Estimates for ideal, clean interfaces

{"compound": "MgTiO3(01-12) [R-3] on a Fe2O3(01-12) [R-3c] substrate", "method": "surrogate r²SCAN+rVV10", "ideal work of separation [J/m2]": 3}
{"compound": "NbIr3(111) [Pm-3m] on a Fe(110) [Im-3m] substrate", "method": "surrogate r²SCAN+rVV10", "ideal work of separation [J/m2]": 5.3}
{"compound": "Sn(100)/Ti-terminated Ti2SC(0001) (211 MAX type)", "method": "surrogate r²SCAN+rVV10", "remark": "this method has passed no lab check, and failed one on pairs that react", "ideal work of separation [J/m2]": 3.5}
{"compound": "Ti5Si4(001) [P4_12_12] on a NbP(001) [I4_1md] substrate", "method": "surrogate r²SCAN+rVV10", "ideal work of separation [J/m2]": 4.2}
{"compound": "Fm-3m TaN(100) on R-3m PdCoO2(01-15)", "method": "surrogate r²SCAN+rVV10", "ideal work of separation [J/m2]": 3}
{"compound": "V3Sn(110) [Pm-3n] on a BeS(110) [F-43m] substrate", "method": "surrogate r²SCAN+rVV10", "remark": "this method failed a lab check: work of separation", "ideal work of separation [J/m2]": 2.6}
{"compound": "Sb2AsS2(20-1) [C2/m] on a CaNb2O4(010) [Pbcm] substrate", "method": "surrogate r²SCAN+rVV10", "ideal work of separation [J/m2]": 0.9}
{"compound": "Ru(0001) [P6_3/mmc] on a TaSi2(10-10) [P6_422] substrate", "method": "surrogate r²SCAN+rVV10", "ideal work of separation [J/m2]": 4.2}
{"compound": "P63/mmc Ti2GaC(0001) on Im-3m Fe(110)", "method": "surrogate r²SCAN+rVV10", "ideal work of separation [J/m2]": 4.9}
{"compound": "Pd2Si(11-21) [P-62m] on a Ti3Al(10-10) [P6_3/mmc] substrate", "method": "surrogate r²SCAN+rVV10", "ideal work of separation [J/m2]": 3.9}
{"compound": "SnO2(110) [P4_2/mnm] on a Li2S(110) [Fm-3m] substrate", "method": "surrogate r²SCAN+rVV10", "ideal work of separation [J/m2]": 0.9}
{"compound": "Co2MnGa(100) [Fm-3m] on an Al2O3(100) [C2/m] substrate", "method": "surrogate r²SCAN+rVV10", "remark": "this method failed a lab check: work of separation", "ideal work of separation [J/m2]": 1.1}
{"compound": "Co2MnSi(111) [Fm-3m] on a Ti8C5(0001) [R-3m] substrate", "method": "surrogate r²SCAN+rVV10", "ideal work of separation [J/m2]": 4.6}
{"compound": "ZrAl3(001) [I4/mmm] on a Ba2HfS4(001) [I4/mmm] substrate", "method": "surrogate r²SCAN+rVV10", "remark": "this method failed a lab check: work of separation", "ideal work of separation [J/m2]": 0.7}
{"compound": "Sb(0001)/YSi(111) (CrB type)", "method": "surrogate r²SCAN+rVV10", "remark": "this method has passed no lab check, and failed one on pairs that react", "ideal work of separation [J/m2]": 0.9}
{"compound": "Ta(110) [Im-3m] on a Si2N2O(110) [Cmc2_1] substrate", "method": "surrogate r²SCAN+rVV10", "remark": "this method failed a lab check: work of separation", "ideal work of separation [J/m2]": 2.7}
{"compound": "PrMg(110) [Pm-3m] on a MoO3(100) [Pnma] substrate", "method": "surrogate r²SCAN+rVV10", "remark": "this method failed a lab check: work of separation", "ideal work of separation [J/m2]": 4.1}
{"compound": "F-43m InP(110) on Ama2 Sr2SnS4(100)", "method": "surrogate r²SCAN+rVV10", "ideal work of separation [J/m2]": 0.6}
{"compound": "P4/mmm PdHg(110) on Pm-3n Nb3Ge(111)", "method": "surrogate r²SCAN+rVV10", "ideal work of separation [J/m2]": 2.8}
{"compound": "Pm-3m YPt3(110) on Fm-3m LiI(100)", "method": "surrogate r²SCAN+rVV10", "remark": "this method failed a lab check: work of separation", "ideal work of separation [J/m2]": 1.1}
{"compound": "TiH2(112) [I4/mmm] on a ScGe2(001) [Cmcm] substrate", "method": "surrogate r²SCAN+rVV10", "ideal work of separation [J/m2]": 1.9}
{"compound": "YFeO3(110) [Pnma] on a SrSb2O6(11-20) [P-31m] substrate", "method": "surrogate r²SCAN+rVV10", "ideal work of separation [J/m2]": 2.5}
{"compound": "BaSiF6(10-10) [R-3m] on a ZnAl2S4(100) [Fd-3m] substrate", "method": "surrogate r²SCAN+rVV10", "ideal work of separation [J/m2]": 0.5}
{"compound": "Ir(111)/WO3(001) (monoclinic tungsten trioxide type)", "method": "surrogate r²SCAN+rVV10", "remark": "this method failed a lab check: a work of adhesion's change between two substrates", "ideal work of separation [J/m2]": 0.7}